These calculated values have been blurred a little, so none is exact

Within approximate HSE06, the complex formed by F on the O site and F on the O site (FO–FO) in α-alumina is found to have a complex binding energy (energy released on pairing) for F_O^+1 + F_O^+1 -> (F_O–F_O)^+2 of -0.25 eV.

Within approximate HSE06, the complex formed by Ti on the Hf site and a native O interstitial (Ti_Hf–O_i) in monoclinic hafnium oxide [P21/c] is found to have a (+2/+1) defect level above the top of the valence band of 0.65 eV.

The complex formed by Mg on the Si site and Ti on the Si site (MgSi–TiSi) in 4H-silicon carbide [P63mc] was studied in approximate HSE06, where its complex binding energy (energy released on pairing) for Mg_Si^-2 + Ti_Si^0 -> (Mg_Si–Ti_Si)^-2 equals 0.03 eV.

Within approximate HSE06, the complex formed by F on the O site and the H interstitial (F_O–H_i) in baddeleyite (zirconia) is found to have a complex binding energy (energy released on pairing) for F_O^+1 + H_i^-1 -> (F_O–H_i)^0 of -0.09 eV.

A Ga vacancy (VGa) in alpha-gallium nitride was studied in approximate HSE06, where its (−1/−2) defect level above the top of the valence band equals 1.94 eV.

Within approximate HSE06, the complex formed by Sc on the Hf site and W on the Hf site (ScHf–WHf) in ordered Hf0.5Zr0.5O2 [Pc] (an ordered alloy) is found to have a (+2/+1) defect level above the top of the valence band of 0.7 eV.

Within approximate HSE06, the complex formed by C on the O site and C on the O site (CO–CO) in β-gallium oxide (remark: C_O–C_O(+4) may not be converged; the host may rearrange around C_O–C_O(+4)) is found to have a (+4/+2) defect level above the top of the valence band of 2.29 eV.

V_B-mediated Fe_B diffusion in zinc-blende boron nitride [F-43m] (triply negative, unpaired electrons: 1) was studied in approximate HSE06, where its E_mig for 3D diffusion equals 4.27 eV.